Estimates, from a fitted model

ML-estimated Youngs modulus [GPa]
Al0.8Co6.004Cu0.316W0.88 273
O9P2Zn4 77
Te0.9Ga0.1 35.8
ordered RhSi0.5Sn0.5 193
Ti8W 106
Cd3In2 27.5
K2Zr3TeC5 110
BeP 200
CrN0.9215O0.0485 425
Co2AlC 235
Sn0.01Ge2.99Ru 180
SiAsTe 42.6
Ti0.97In0.03 119